Predictions of a model fitted to DFT for real and hypothetical materials (not calculations)

WRh3 on top of Si (111), with Ca segregated at the interface
functional: ML-r2SCAN with HSE06 band edges
remark: this method failed a lab check
electron Schottky barrier: 0.54 eV

Ir2Si on AlGaN2(0001)
functional: ML-r2SCAN with HSE06 band edges
remark: this method failed a lab check
electron Schottky barrier: 2.06 eV

ZrNi2Ga on top of Ge (100)
functional: ML-r2SCAN with HSE06 band edges
remark: this method failed a lab check
electron Schottky barrier: 0.40 eV

CoZn13 on AlN(0001)
functional: ML-r2SCAN with HSE06 band edges
remark: this method failed a lab check
electron Schottky barrier: 2.39 eV

CuTe on top of c-BN (001)
functional: ML-r2SCAN with HSE06 band edges
remark: this method failed a lab check
electron Schottky barrier: 3.40 eV

Pt3Si on top of GaSb (110)
functional: ML-r2SCAN with HSE06 band edges
remark: this method failed a lab check
electron Schottky barrier: 0.38 eV

YSb on top of O-terminated diamond (100)
functional: ML-r2SCAN with HSE06 band edges
remark: this method failed a lab check
electron Schottky barrier: 3.53 eV

Pd2Si on top of AlGaN2 (000-1)
functional: ML-r2SCAN with HSE06 band edges
remark: this method failed a lab check
electron Schottky barrier: 2.76 eV

YAg on top of 4H-SiC (000-1)
functional: ML-r2SCAN with HSE06 band edges
remark: this method failed a lab check
electron Schottky barrier: 2.04 eV

NiP on top of diamond (111)
functional: ML-r2SCAN with HSE06 band edges
remark: this method failed a lab check
electron Schottky barrier: 4.34 eV

IrSn2 on top of β-Ga2O3 (-201)
functional: ML-r2SCAN with HSE06 band edges
remark: this method failed a lab check
electron Schottky barrier: 0.65 eV

FeB4 on top of Si (111)
functional: ML-r2SCAN with HSE06 band edges
remark: this method failed a lab check
electron Schottky barrier: 0.52 eV